Rough figures, taken from calculations and perturbed at random

{"formula": "monoclinic HfO2", "case": "C in place of one O atom next to a Sn_Hf substitution", "xc": "approximate HSE06", "binding energy (attraction positive) for C_O(-2) + Sn_Hf(0) → C_O–Sn_Hf(-2) [eV]": 0.91}
{"formula": "θ-Al2O3", "case": "N on the O sublattice and one H atom in an interstitial position side by side", "xc": "approximate HSE06", "binding energy (positive if they attract) (N_O(+1) + H_i(+1) → N_O–H_i(+2)) [eV]": -0.72}
{"formula": "Hf0.5Zr0.5O2 in hafnia's polar orthorhombic form, with Hf and Zr in alternate (001) planes", "case": "Ga at a Hf site next to Y on the Hf site", "xc": "approximate HSE06", "remark": "the host may rearrange around Ga_Hf–Y_Hf(0)", "binding energy in the neutral charge state [eV]": 0.58}
{"formula": "wurtzite GaN", "case": "O_N-O_N complex", "xc": "approximate HSE06", "binding energy (positive if they attract) (O_N(+1) + O_N(+1) + 2 e⁻ → O_N–O_N(0)) [eV]": -0.22}
{"formula": "α-quartz SiO2", "case": "1NN complex of Al on the Si sublattice with B occupying one Si site", "xc": "approximate HSE06", "remark": "the host may rearrange around Al_Si–B_Si(0)", "neutral-state association energy [eV]": 1.05}